Compound, Space group, System, Theory, Remark, Result
silicon diselenide (010) with a tetragonal germanium dioxide (100) overlayer, -, -, ML-r²SCAN+rVV10, this method failed a lab check, W_sep 0.21 J/m²
monoclinic ordered Sn₀.₇₅Ge₀.₂₅Se, Pm, "interstitial sodium atom (Naᵢ), optimal growth conditions for forming the defect", ML-r²SCAN+rVV10 with HSE06 band edges, further charges may be stable, defect formation energy with EF halfway between the VBM and CBM 1.22 eV
trigonal ZnSbPO₆, P-31c, -, ML-DFT-HSE06, -, ε∞ 3.54
tetragonal YMg₃Zr₄, P4mm, -, ML-DFT-r2SCAN, -, room-temperature resistivity 59 μΩ cm